# Approximate values from a learned model for materials that may not exist

Q: What does ML-r2SCAN+rVV10 shifted to the HSE06 gap give for Rb4Sb2S5 (#33)?
A: The refractive index n (λ → ∞) is 2.15.

Task: estimate the ML-r2SCAN shifted to the HSE06 gap result for Zr3SnO4F6 (Fm-3m).
Answer: refractive index n (λ → ∞) 2.00